formula, symmetry, case, method, remark, result
orthorhombic KBeCl2F, Pnma, -, ML-r²SCAN, -, estimated band gap 6.57 eV
tetragonal LaZrOSe2, P4/mnc, -, ML-r²SCAN, -, energy of formation -2.48 eV/atom
ML GaTe on a Ru (0001) electrode, -, -, ML-r2SCAN+rVV10, -, unrelaxed work of separation 1.37 J/m²
CaTiO3 (010)/trigonal SiO2 (10-10), -, -, ML-r2SCAN+rVV10 with HSE06 band edges, -, valence offset (film less substrate) 1.14 eV
KMgGe, P63/mmc, (0001) surface, ML-r²SCAN, -, surface energy 0.31 J/m2
monoclinic PtGeSeS2, C2/m, at 300 K, ML-r2SCAN+rVV10, -, isotopically pure lattice thermal conductivity 17.2 W/(m K)
Dy2O3 (110) grown on Co2MnSi (110), -, -, ML-r2SCAN+rVV10, this method failed a lab check, work of separation 1.51 J/m²
"interface of YInO3 with CaSnO3, coherently strained to (001)-oriented Y0.5Bi0.5LuO3", -, -, an ML model of a dielectric-dependent hybrid with spin–orbit coupling, this method failed a lab check, electron barrier from the first layer into the second -1.08 eV